Estimates, from a fitted model

compound | ML-estimated band gap [eV]
Ag2SrSe2 is 1.62
PdCrBa2O6 is 1.04
SnCdAsN is 0.40
P21/c BaMoO6S is 3.61
Zn1.4Cd1.6P2 is 0.96
Ag2Cs2GeS4 is 2.98
Sr3N0.92O0.06Nb0.08Sb0.92 is 1.06
NiBaAs2O7 is 3.60
HoSeO4F is 5.32
Zn5Fe6S14 is 1.09
Sn2Rb2S is 1.40
SeO is 3.07
VNaCs2I6 is 1.71
Sr2Ni0.92Zn0.08SO6 is 4.17
CdSe0.96S0.04 is 1.74
TbBiP2O8 is 4.39